Machine-learning estimates for materials that may not exist (not simulated directly):

[ML-r²SCAN+D4] RbLi3Se2 in C2/m: average LTC at 300 K excluding isotope scattering, from r2SCAN Boltzmann transport calculations = 1.69 W/(m·K)
[ML-hybrid DFT (HSE06)] P2 S1 Te2 in C2/m, tellurium antisite on the phosphorus site (TeP) (remark: further charges may be stable): (+/0) level relative to the valence band maximum = 0.64 eV
[ML-hybrid DFT (HSE06)] Al1 P1 S4 in P-42c, chlorine-on-sulfur substitution (ClS) (remark: further charges may be stable): (0/-) level relative to the valence band maximum = 2.02 eV
[ML-DFT (r2SCAN)] Au1 Ba3(110) surface in Cmcm: γ_surf = 0.34 J/m²
[ML-DFT (r2SCAN)] Ag2 Ge1 Hg1 S1 Se3 in Cm, neutral silver monovacancy (VAg), Ag-rich growth conditions: E_form = 0.42 eV
[ML-DFT (r2SCAN)] As2 Mg2 Pd3 in C2/m: unscreened plasma frequency = 4.00 eV
[ML-r²SCAN+rVV10] stack of two LuPS4 monolayers (remark: this method failed a lab check): energy per unit area required to separate the layers = 0.228 J/m²
[ML-HSE06 + SOC] In0.8125Al0.1875As0.5P0.5/ZnSe on InP(001) (remark: this method failed a lab check): conduction band discontinuity ΔE_c (positive if higher in ZnSe) = 0.26 eV
[ML-r²SCAN+D4] MnTi3S6 in R-3: ΔH_f = -1.51 eV per atom
[ML-r²SCAN+rVV10] Ca1 Se2 Y1 in R-3m: shear modulus of elasticity = 42.4 GPa
[ML-hybrid DFT (HSE06)] Ca2 Hf1 In3 La1 O14 Si2 in C2: total (electronic + ionic) dielectric constant = 20.4
[ML-DFT (r2SCAN)] a-SiO2/a-HfO2 heterostructure with a ternary oxide interlayer of 75 cation% Ga and 25 cation% C (remark: a learned potential made the glass; this method failed a lab check; the HfO2 is largely crystalline): V_th shift = 0.055 V